Rough figures, taken from calculations and perturbed at random

α-Al2O3 (space group R-3c), Si on Al's site next to Zn on Al's site / approximate HSE06 / (+1/+2) CTL above the VBM 0.08 eV